These calculated values have been blurred a little, so none is exact.

Modelling Mg on Al's site next to a vacancy of Al in theta-Al2O3 (C2/m) (remark: Mg_Al–v_Al(-3) may not be converged; Mg_Al–v_Al can rearrange into a lower defect) with approximate hybrid DFT (HSE06), one finds that the trap depth Ec − Et (3-/2-) is about 4.25 eV.
The approximate hybrid DFT (HSE06) number for the trap depth Ec − Et (-/0) of the H-Ti pair (H_i–Ti_Al) in w-AlN is 1.00 eV.
The approximate hybrid DFT (HSE06) data give the trap depth Ec − Et (-/2+) for the F-C pair (F_O–C_O) in m-HfO2 as about 3.1 eV.
If approximate hybrid DFT (HSE06) is used for the F-F pair (F_O–F_O) in tetragonal HfSiO4 (I41/amd) (remark: the host may rearrange around F_O–F_O(-2); some electrons of F_O–F_O(-4) may be the host's own), the resulting trap depth Ec − Et (4-/2-) is 0.14 eV.
If approximate hybrid DFT (HSE06) is used for the N-S pair (N_i–S_O) in monoclinic HfO2 (remark: S_O–N_i(+5) can rearrange into a lower defect; S_O–N_i(+5) may not be converged; S_O–N_i(+3) can rearrange into a lower defect; S_O–N_i can rearrange into a lower defect; a level of S_O–N_i may be missing), the resulting trap depth Ec − Et (3+/5+) is about 4.27 eV.
Applied to the Nb-N pair (Nb_W–N_S) in 2H-WS2, approximate hybrid DFT (HSE06) gives the trap depth Ec − Et (-/0) as 1.03 eV.
If you need the trap depth Ec − Et (-/0) for the Mg-Ga pair (Mg_Si–Ga_Si) in 4H-SiC, approximate hybrid DFT (HSE06) gives about 2.66 eV.
Checked the approximate hybrid DFT (HSE06) trap depth Ec − Et (3-/-) for the O-Si pair (O_i–Si_N) in beta-Si3N4 (P63/m) (remark: Si_N–O_i can rearrange into a lower defect) and got about 1.00 eV.
Within approximate hybrid DFT (HSE06), the trap depth Ec − Et (0/+) for Ca on La's site next to interstitial H in rhombohedral LaAlO3 (R-3c) comes to about 4.91 eV.
The approximate hybrid DFT (HSE06) number for the trap depth Ec − Et (2-/+) of the N-Al pair (N_O–Al_Hf) in monoclinic ordered Hf0.5Zr0.5O2 (Pc, ordered alloy structure) is about 3.24 eV.
The approximate hybrid DFT (HSE06) value of the trap depth Ec − Et (+/2+) for the S-Ge pair (S_C–Ge_C) in diamond (C) is about 2.84 eV.
With approximate hybrid DFT (HSE06), the trap depth Ec − Et (2-/+) for Si on In's site next to a vacancy of In in bixbyite In2O3 (Ia-3) (remark: the host may rearrange around Si_In–v_In(+1)) is 0.50 eV.
The entry for the Zr-N pair (Zr_Al–N_O) in sapphire (Al2O3) records the approximate hybrid DFT (HSE06) trap depth Ec − Et (0/+) as about 5.83 eV.
Approximate hybrid DFT (HSE06) | the C-C pair (C_O–C_O) in α-Al2O3 (remark: C_O–C_O(+4) may not be converged; the host may rearrange around C_O–C_O(+4); a level of C_O–C_O may be missing) | trap depth Ec − Et (2+/4+) | 6.54 eV
